Values estimated by a neural network for materials that may not exist

Within ML-r²SCAN+rVV10 with HSE06 band edges, the cubic strontium zirconate (110)/InPS4(100) interface is found to have a valence band offset of the film with respect to the substrate of -0.56 eV.
the tetragonal zirconia-type zirconia(001)/scandium trialuminide (111) interface was studied in ML-r²SCAN+rVV10 with HSE06 band edges, where its Schottky barrier Φn equals 0.97 eV.